crystal & space group & system & theory & remark & result \\
\hline
(101)-oriented Ru5Ni3Co2Hf10 surface & Pnnm, No. 58 & - & ML-r2SCAN & - & surface energy γ 2.40 J/m² \\
amorphous W53Mo24Ti12Zr11 alloy (at.%) & - & - & ML-r2SCAN & a learned potential made the glass & ΔE_form 0.30 eV per atom \\
NiAl(110) bonded to In2O3(11−20) (corundum type) & - & - & ML-r2SCAN+rVV10 & this method failed a lab check & work of separation (WoS) 1.98 J/m² \\
stack with a mixed oxide of strontium (75%) and ytterbium (25%) between amorphous SiO2 and amorphous HfO2 & - & - & ML-r2SCAN & a learned potential made the glass; this method failed a lab check; the HfO2 is largely crystalline & shift in threshold voltage -0.976 V \\
AlIrSi & F-43m, No. 216 & - & ML-r2SCAN & - & bulk modulus 177 GPa \\
AlAgO2 & I-4m2, No. 119 & - & ML-r2SCAN & - & αV/3 at 300 K 3.1 ppm/K \\
WIr2Fe11ZnLa3 & I4/mmm, No. 139 & - & ML-r2SCAN & - & plasma frequency ωp 2.40 eV \\
a-(In2O3)0.538(SnO2)0.369(TiO2)0.092 & - & - & ML-r2SCAN & a learned potential made the glass & static relative permittivity 16.5 \\
(102)-oriented CdCs2H4 surface & Pnma, No. 62 & - & ML-r2SCAN & - & surface energy γ 0.20 J/m² \\
Pd9Mn7 & I4/mmm, No. 139 & - & ML-r2SCAN & without LO-TO splitting & highest-frequency Γ mode without LO–TO splitting 233 cm-1 \\
UCa3Cs2P7 & C2/c, No. 15 & - & ML-HSE06 with spin-orbit coupling where it matters, averaged at 300 K, over all directions & - & HSE06 mean hole effective mass mh* 2.58 m0 \\
cubic PtSn2(111) with a cubic K2PtCl6(100) overlayer & - & - & ML-r2SCAN+rVV10 & this method failed a lab check & work of interfacial separation 0.26 J/m² \\
RhNiCoTi & Pmmm, No. 47 & - & ML-r2SCAN & - & predicted VBM–CBM gap 0.00 eV \\
IrPCr & Pnma, No. 62 & - & ML-r2SCAN & - & bulk modulus 186 GPa \\
cubic NaCl(100) with a hexagonal BaAgSb(11-20) overlayer & - & - & ML-r2SCAN+rVV10 & this method failed a lab check & work of interfacial separation 0.37 J/m² \\
interface of β-Al0.75Ga1.25O3 with β-Al0.5In0.5GaO3 (substrate: β-AlIn0.5Ga0.5O3(010)) & - & - & an ML model of a dielectric-dependent hybrid + SOC & this method failed a lab check & valence band discontinuity ΔEv (positive if higher in β-Al0.75Ga1.25O3) -0.14 eV \\
a-(SiO2)0.802(Al2O3)0.102(Bi2O3)0.096 & - & - & ML-r2SCAN with HSE06's shift & a learned potential made the glass; this method failed a lab check & predicted Tauc optical gap 4.93 eV \\
C13H13F3N2O4S & P-1, No. 2 & - & ML-r2SCAN+rVV10 & - & predicted VBM–CBM gap 3.09 eV \\
LiTa6Na2B3Bi2 & P-3m1 & - & ML-r2SCAN & - & bulk modulus 74 GPa \\
a-(Na2O)0.363(Al2O3)0.25(GeO2)0.387 & - & - & ML-r2SCAN & a learned potential made the glass & static relative permittivity 7.5 \\
Mn3Hg2O8 & C2/m, No. 12 & - & ML-r2SCAN+U & - & effective mass of a hole (m*h) 2.77 m0 \\
Hf3ZrC2 & P63/mmc & (10-12) surface & ML-r2SCAN & - & WF 3.62 eV \\
crystalline Mo3Zn on amorphous ZrO2 with 7 O/nm² between them & - & - & ML-r2SCAN & a learned potential made the glass & unrelaxed W_sep 2.56 J/m² \\
Ni3Sn4/ZnO(10-10) Schottky junction & - & - & ML-r2SCAN with HSE06 band edges & this method failed a lab check & barrier height ΦBn 0.05 eV \\
YSe on Si(001), with segregated O & - & - & ML-r2SCAN with HSE06 band edges & this method failed a lab check & barrier height ΦBn 0.51 eV \\
Ba9As2Se6 & P-6m2, No. 187 & antisite Ba on the Se sublattice, at the allowed chemical potentials that minimize its formation energy & ML-r2SCAN+rVV10 with HSE06 band edges & further charges may be stable & formation energy with the Fermi level at midgap 1.58 eV \\
WSeS & P-3m1 & I on S's site & ML-HSE06 & further charges may be stable & donor level (+/0) above Ev 1.18 eV \\
fluorite CaF2(111)/cubic RbCaF3(110) interface, coincidence cell 3 & - & - & ML-r2SCAN+rVV10 with HSE06 band edges & - & valence band discontinuity ΔEv (positive if higher in CaF2) -0.02 eV \\
AuMn4S8 & R3m, No. 160 & - & ML-r2SCAN & - & elastic shear modulus 20.9 GPa \\
BiTmB14O24 & Pccn, No. 56 & - & ML-r2SCAN & - & bulk modulus 67 GPa \\
Si15Tc3Ir3Ru2 & P-4c2, No. 116 & - & ML-r2SCAN & - & elastic shear modulus 124 GPa \\